Surrogate-model predictions

estimated r2SCAN+rVV10 run on δ-Ni₂Si(100) deposited on trigonal CaI₂(0001) (remark: this method failed a lab check: work of separation) finished: ideal work of separation (W_sep) = 0.5 J m-2
estimated r2SCAN+rVV10 run on CuAu(101) coating on corundum-type In₂O₃(112̄0) (remark: this method failed a lab check: a work of adhesion's change between two substrates) finished: separation work = 1.19 J m-2
estimated r2SCAN+rVV10 run on C15 LuIr₂(111) deposited on cubic AgCl(100) (remark: this method failed a lab check: work of separation) finished: ideal work of separation (W_sep) = 2.41 J m-2
estimated r2SCAN+rVV10 run on L12 CuAu₃(100) deposited on cubic AlP(110) (remark: this method failed a lab check: work of separation) finished: ideal work of separation (W_sep) = 1.81 J m-2
estimated r2SCAN+rVV10 run on orthorhombic MgSiN₂(010) deposited on pyrochlore Ca₂Ta₂O₇(100) finished: ideal work of separation (W_sep) = 1.49 J m-2
estimated r2SCAN+rVV10 run on rhombohedral B₁₃C₂(0001) deposited on rhombohedral Fe₂O₃(011̄2) (remark: this method failed a lab check: work of separation) finished: ideal work of separation (W_sep) = 3.81 J m-2
estimated r2SCAN+rVV10 run on hexagonal TaB₂(101̄1) deposited on rhombohedral RbLaSe₂(0001) (remark: this method failed a lab check: work of separation) finished: ideal work of separation (W_sep) = 0.33 J m-2
estimated r2SCAN+rVV10 run on tetragonal TiAl(101) deposited on tetragonal SrNb₄O₆(001) finished: ideal work of separation (W_sep) = 1.66 J m-2
estimated r2SCAN+rVV10 run on Nb(110) on GeO2(0001) (quartz structure) (remark: this method failed a lab check: a work of adhesion's change between two substrates) finished: separation work = 2.06 J m-2
estimated r2SCAN+rVV10 run on P21/c La2SiO5(010) on Cmce Ba5Sb4(201) finished: ideal work of separation (W_sep) = 1.15 J m-2
estimated r2SCAN+rVV10 run on cubic Fe(110) deposited on orthorhombic La₃TaO₇(110) (remark: this method failed a lab check: work of separation) finished: ideal work of separation (W_sep) = 1.17 J m-2
estimated r2SCAN+rVV10 run on P42/mnm Bi2MgO6(100) on Fm-3m Tl2PtCl6(100) finished: ideal work of separation (W_sep) = 0.31 J m-2